Rough figures, taken from calculations and perturbed at random.

When C replacing O complexed with C replacing O in corundum (Al2O3) (remark: a level of C_O–C_O may be missing) is treated with approximate HSE06, the metastable (+2/+3) charge transition level above the VBM is about 1.4 eV.
Note that the approximate HSE06 metastable (−2/−1) charge transition level above the VBM for interstitial H complexed with O replacing F in fluorite CaF2 is about 6.31 eV.
[approximate HSE06] The metastable (+4/+5) charge transition level above the VBM for F on O's site next to N on O's site in cubic Sc2O3 (Ia-3) (remark: the host may rearrange around F_O–N_O(+5)) is 1.20 eV.
In approximate r²SCAN, the metastable (−2/−1) charge transition level above the VBM associated with Sr replacing Hf in ordered Hf0.5Zr0.5O2 (Pc, an ordered alloy) is 0.65 eV.
In approximate HSE06, the metastable (0/+1) charge transition level above the VBM associated with Hf replacing Al complexed with Ge replacing Al in corundum (Al2O3) is about 4.4 eV.
Approximate r²SCAN puts the metastable (+1/+2) charge transition level above the VBM for an O monovacancy complexed with Mg replacing Zn in B4 OZn at 1.42 eV.
In this work, the metastable (0/+1) charge transition level above the VBM for interstitial Li complexed with S replacing O in alpha-quartz O2Si (P3_221) (remark: S_O–Li_i(+1) is lower with its parts further apart; the host may rearrange around S_O–Li_i(0)) at the approximate HSE06 level is 6.51 eV.
For Ge on Si's site next to P on Si's site in beta-Si3N4 (P63/m), approximate r²SCAN gives the metastable (0/+1) charge transition level above the VBM as 3.56 eV.
When an Al monovacancy complexed with Ca replacing La in rhombohedral AlLaO3 (R-3c) is treated with approximate r²SCAN, the metastable (−4/−3) charge transition level above the VBM is about 0.66 eV.
Going by approximate HSE06, the metastable (−1/0) charge transition level above the VBM for Sc replacing Ti complexed with Sc replacing Ti in tetragonal O3SrTi (I4/mcm) (remark: sensitive to the host's soft mode; the perfect host can distort, which the reference lacks) should be 0.8 eV.
Approximate PBE0 predicts the metastable (−1/0) charge transition level above the VBM for C on O's site next to Ca on Zr's site in monoclinic ZrO2 (P21/c) to be 3.5 eV.
The short answer is that the approximate r²SCAN metastable (−1/0) charge transition level above the VBM for interstitial Li complexed with Sn replacing Hf in monoclinic HfO2 (P2_1/c) is 3.5 eV.
[approximate HSE06] The metastable (−3/−2) charge transition level above the VBM for an O monovacancy complexed with C replacing O in ordered Hf0.5Zr0.5O2 (Pc, an ordered alloy) is 5.79 eV.
The metastable (−2/−1) charge transition level above the VBM for a vacancy of O next to interstitial H in α-Al2O3 (R-3c), according to approximate r²SCAN, is about 6.82 eV.
